Estimates, from a fitted model

# ML-estimated elastic constant C44 [GPa]; ML-estimated Debye temperature [kelvin]; ML-estimated bulk modulus [GPa]; ML-estimated room-temperature thermal conductivity [W/(m K)]; ML-estimated volume per atom [Å³ per atom]
Rb₃CuCl₅, 4.99 156 16 0.90 30.4
NbSb₂I₅Cl₆, 7.9 128 12 0.491 34.7
AlV, 112 537 130 43.7 14.58
MgP, 33.2 462 62 3.64 19.67
Mn2.43Fe0.47Ca0.09Ba0.03Al1.98Si3O12 (Ia-3d), 96 724 180 4.49 9.87
Li2CoO2, 47.4 515 90 4.85 9.53
Ca₀.₉Sr₀.₁, 13.1 219 17 68 44.5
Sr₂Ca₆Tl₁₀Ni₃O₂₆, 52 330 130 1.61 13.35